To the reader: each result here is what a machine-learned model estimates the named functional would give, not a calculation or measurement. Some random noise has been added.

Using surrogate DFT-HSE06, we find that the association energy (energy released on pairing) for neutral defects for Mg on B's site next to interstitial Cu in cubic BAs (F-43m) is 2.71 eV.
With exchange and correlation described by surrogate DFT-HSE06, the pair binding energy (energy released on pairing) for neutral pair from neutral constituents for an Au–Cl defect pair (Au_Al–Cl_As) in zincblende aluminum arsenide (F-43m) is about 3.3 eV.
We report the surrogate DFT-HSE06 Eb for neutral defects (isolated defects minus complex) for a defect pair of a Li interstitial and a native O interstitial in rhombohedral LaAlO₃ as 2.26 eV.
We report the surrogate DFT-HSE06 binding energy (positive if they attract) (between neutral defects) for the Hᵢ–Nᵢ complex in hafnia (Pca2₁, no. 29) as 4.7 eV.
Here the pairing energy (neutral pair from neutral constituents, isolated defects minus complex) for a pair made of a beryllium-on-germanium substitution and a germanium-site vacancy in α-quartz GeO2 is given by surrogate DFT-HSE06 as 3.1 eV.
The surrogate DFT-HSE06 number for the binding energy E_b for neutral defects (isolated defects minus complex) of Mn on Ge's site next to Sb on O's site in alpha-quartz GeO2 (P3121) is 1.5 eV.
Applied to the Se–Li complex (Se_O–Li_i) in wurtzite BeO (P63mc, hexagonal), surrogate DFT-HSE06 gives the pair binding energy (neutral pair from neutral constituents, > 0 is attractive) as about 0.0 eV.
Within the surrogate DFT-HSE06 approximation, the binding energy (positive if they attract) (between neutral defects) for a nitrogen–sulfur defect pair (N_i–S_i) in zinc-blende CdTe (F-43m, cubic) takes the value about 1.8 eV.
For the first-neighbour pair formed by the sulfur-on-Mo substitution and carbon substituting for Mo in 1L MoTe$_{2}$, we find the surrogate DFT-HSE06 defect-pair binding energy (all species neutral, positive for attraction) to be 1.0 eV.
